Estimates, from a fitted model

Columns: ML-estimated highest phonon frequency [cm-1]; ML-estimated bulk modulus [GPa]
YGe₂Au₂ (I4/mmm), 243, 100
H₆PdC₄S₆, 3068, 10
Na₂TeO₂, 546, 35
Se0.65Te0.35, 210, 19
ZnAl₂F₈, 701, 75
MoGd₂Se₆ (C2/c), 282, 52
Cu2AgPS2O11, 1393, 58
K2MnBr6, 244, 16
ZnYbAs₃S₅, 397, 36
BiIn₂O₄, 680, 110
FeRb₃O₂, 505, 31
BH₉C₂N, 3348, 12
Be₆Br₄O₂, 963, 30
Br₂O₄ (P2₁/c), 901, 16
MgCa₂SO₆ (P2₁/c), 1051, 110
NbGaBa₂O₆ (Fm-3m), 777, 160
C₀.₇₇O₀.₂₃, 2236, 28
In₄Ho₆S₁₅, 352, 75
Hf0.88Zr0.12SiO4 (I41/amd), 1023, 240
Rh2WO6, 806, 240
AuNaC₂N₂, 2203, 18
Sr₂MgTe₃, 209, 38
RbTaGe₃S₉, 485, 22
Sc₂Si₄CN₆, 1055, 180
C₃SeF₂, 1584, 10
Y0.05Lu0.95H1.96N0.02, 1256, 80
Zr₅P₇Cu₉, 361, 130
Pd₀.₂₅Te₀.₇₅Br₂, 242, 15
Rb2Hf0.992Ru0.008Br6, 220, 13
GeMo2C (Cmcm), 613, 240
Cr(HO)2, 3275, 57
Pt₂Ge₂Se₅S, 360, 32